A fitted model's guesses (not simulated directly)

[ML-r²SCAN] Bi1 Ga3 O6 [Pna2_1], neutral oxygen vacancy, O-rich: E_f = 4.12 eV
[ML-r2SCAN+rVV10] C18H26Lu2N2O20 [P-1], neutral C vacancy, C-rich: E_f = 0.79 eV
[ML-r²SCAN] La6In3Cu3Au2 [P3], neutral In vacancy, In-rich: E_f = 1.82 eV
[ML-r²SCAN] La5 S1 Sb4 [R-3m], neutral antimony vacancy, Sb-rich: E_f = 3.41 eV
[ML-r²SCAN] Hf1 Se1 Ti3 [Pnma], neutral selenium vacancy, Se-rich: E_f = 4.36 eV
[ML-r²SCAN] Ag6 Ca6 Cu3 La2 P19 [P6_3/mmc], neutral calcium vacancy, Ca-rich: E_f = 4.29 eV
[ML-r²SCAN] Ca10As2S7 [P21/c], neutral S vacancy, S-rich: E_f = 5.32 eV
[ML-r²SCAN] O8 Pt1 Zr3 [P1], neutral platinum vacancy, Pt-rich: E_f = 5.77 eV
[ML-r2SCAN+U] Mg12 Mn2 Ni4 O19 Sb1 [C2], neutral oxygen vacancy, O-rich: E_f = 4.65 eV
[ML-r²SCAN] Ca1 Cu11 Ni1 [C2/m], neutral copper vacancy, Cu-rich: E_f = 0.97 eV
[ML-r2SCAN+rVV10] Ga2 Sn1 Te1 [I-42d], neutral tin vacancy, Sn-rich: E_f = 1.95 eV
[ML-r²SCAN] Ag2 Al2 S3 Te1 [R3], neutral silver vacancy, Ag-rich: E_f = 0.94 eV
[ML-r2SCAN+rVV10] Ba2 Ge1 Se5 Tl2 [I4/m], neutral germanium vacancy, Ge-rich: E_f = 2.92 eV
[ML-r²SCAN] In1 Mg1 Pd1 Y1 [F-43m], neutral palladium vacancy, Pd-rich: E_f = 1.76 eV
[ML-r²SCAN] Na2TiN2 [P-3m1], neutral N vacancy, N-rich: E_f = 2.16 eV
[ML-r2SCAN+rVV10] Se2 Sn1 [I4_1/acd], neutral selenium vacancy, Se-rich: E_f = 1.28 eV